Neural-network predictions for known or invented materials (not simulated directly):

We ran ML-r2SCAN+rVV10 on two-layer Sb2AsS2 (remark: this method failed a lab check) and found that its W_sep is 0.39 J m⁻².
We ran ML-r2SCAN+rVV10 on two-layer YTe2Se (remark: this method failed a lab check) and found that its W_sep is 0.39 J m⁻².
We ran ML-r2SCAN+rVV10 on two-layer LuCl3 (remark: this method failed a lab check) and found that its W_sep is 0.17 J m⁻².
When two-layer Ti5Zn2Se4 is calculated with ML-r2SCAN+rVV10 (remark: this method failed a lab check), the W_sep is 0.42 J m⁻².
We ran ML-r2SCAN+rVV10 on two-layer SnSc2S4 (remark: this method failed a lab check) and found that its W_sep is 0.34 J m⁻².
When bilayer PdPS is calculated with ML-r2SCAN+rVV10 (remark: this method failed a lab check), the W_sep is 0.44 J m⁻².
We ran ML-r2SCAN+rVV10 on bilayer VBr3 (remark: this method failed a lab check) and found that its W_sep is 0.20 J m⁻².
When two-layer V2AgS4 is calculated with ML-r2SCAN+rVV10 (remark: this method failed a lab check), the W_sep is 0.44 J m⁻².